Crystal, Symmetry, Method, Modulus of hydrostatic compression [GPa]
CuGa3Ti2, Cm, ML-r2SCAN meta-GGA, 128
CaIn4Mg2, I4/mmm, ML-r2SCAN meta-GGA, 44
chromium pentafluoride, C2/c, ML-r²SCAN+rVV10, 16
AuS4Tb2Tl, Cmcm, ML-r2SCAN meta-GGA, 56
Ru2Si2Sm, P4/nmm, ML-r2SCAN meta-GGA, 162
LaY2Al, P4/mmm, ML-r2SCAN meta-GGA, 43
Y12Sc6Ir10PdRu5Au2, Amm2, ML-r2SCAN meta-GGA, 131
Au4Ge3Y2Zn, P-4m2, ML-r2SCAN meta-GGA, 109
Cr8GaZr3, P3m1, ML-r2SCAN meta-GGA, 99
GeRhRuSi, I-4m2, ML-r2SCAN meta-GGA, 229
AgIr2NiTi3Zn2, Amm2, ML-r2SCAN meta-GGA, 175
P4Se13Zr2, P-1, ML-r²SCAN+rVV10, 17
Al6BaNi4, P-6m2, ML-r2SCAN meta-GGA, 105
Er2Ni2Al, Immm, ML-r2SCAN meta-GGA, 103
InHf3Zn4, Pmmm, ML-r2SCAN meta-GGA, 113
silver gallium oxide, I-42d, ML-r²SCAN+rVV10, 113
CrGe2LiO6, P4/nmm, ML-r²SCAN+U, 121
Cu5FeSe8Y6, Pmm2, ML-r²SCAN+rVV10, 79
In6O15SiZn4, Iba2, ML-r2SCAN meta-GGA, 152
ScNbO4, Cmcm, ML-r2SCAN meta-GGA, 84
LaNi2PaSi2, P-3m1, ML-r2SCAN meta-GGA, 117
Ta3Fe5Tc, Pnma, ML-r2SCAN meta-GGA, 205
GePd2Pt2Si, P4mm, ML-r2SCAN meta-GGA, 195
GeRhTe, P2_1/c, ML-r2SCAN meta-GGA, 115